Approximate values from a learned model for real and hypothetical materials (not first-principles results)

Task: estimate the ML-r²SCAN result for SrBiF5 (C2/c, No. 15).
Answer: effective hole mass for density of states calculations 3.74 m₀

Task: estimate the ML-r²SCAN+U+rVV10 result for MnMoF6 (P-62m).
Answer: effective hole mass for density of states calculations 10.8 m₀

Task: estimate the ML-r²SCAN result for Sb6PuO12 (R-3, No. 148).
Answer: effective hole mass for density of states calculations 8.5 m₀

Q: What does ML-r²SCAN give for ZnIn2Se2S2 (Pm, No. 6)?
A: The effective hole mass for density of states calculations is 1.61 m₀.